Compound & Space group & Functional & Density [g/cm³] \\
\hline
orthorhombic RuV₃TlPa₇O₂₈ & No. 61 & ML-r2SCAN meta-GGA & 7.17 \\